compound & symmetry & system & theory & remark & result \\
\hline
Pnnm FeSe2(010) on Fd-3m C(100) & - & - & ML-r²SCAN+rVV10 with HSE06 band edges & - & valence band offset (FeSe$_2$ relative to C) 0.54 eV \\
melt-quenched amorphous Y$_{42}$P$_{39}$Se$_{19}$ & - & - & ML-r²SCAN+rVV10 & a learned potential made the glass & ΔE$_{form}$ -1.52 eV atom⁻¹ \\
La2Pd6BAs & R-3m & - & ML-r²SCAN & - & plasma frequency ω$_p$ 2.66 eV \\
amorphous Ta66Ga34 oxynitride with 22% N & - & - & an ML model of a learned potential & - & density 6.09 g/cm³ \\
Ga$_7$Mo$_4$P$_6$ & #13 & - & ML-r²SCAN & - & bulk modulus B 124 GPa \\
Cs$_3$LaYb$_2$O$_6$ & #25 & - & ML-r²SCAN & without LO-TO splitting & highest Γ-point phonon frequency 519 1/cm \\
Zr2NiGe2 & C2/m & (31-1) surface & ML-r²SCAN & - & work function Φ 4.18 eV \\
Ag$_2$ZnSiTe$_2$S$_2$ & #5 & - & ML-r²SCANh & - & ε(0) 9.8 \\
crystalline Hf3NbN4 on amorphous HfSiO4 with 7 O/nm² between them & - & - & ML-r²SCAN & a learned potential made the glass & unrelaxed W$_{ad}$ 3.66 J/m2 \\
Ba$_5$Nb$_4$O$_{15}$ & #165 & barium vacancy diffusion, ion charge: 2, path: the easiest & ML-HSE06 on a learned potential's paths & - & migration barrier 0.84 eV \\
FrFeCl$_3$ & #15 & - & ML-r²SCAN+U+rVV10 & - & bulk modulus B 25.8 GPa \\
CdZnSbAs & Pca21 & Zn vacancy, in the growth that favours it most & ML-r²SCAN+rVV10 with HSE06 band edges & further charges may be stable & ΔH$_f$ (E$_F$ = E$_{VBM}$ + E$_g$/2) 0.64 eV \\